Estimates, from a fitted model

# ML-estimated highest zone-centre phonon frequency [cm⁻¹]
LuSbS3: 330
Rb2YAgCl6: 300
Ni0.02Sc0.98Sr3Sb5: 210
Sr2CoTeW2O12: 910
Mn3Al2Tl4O10: 770
In1.8Al0.2FeS4: 420
BiSeCl: 230
TbK3As2O8: 900
Ba2CuOsO6: 700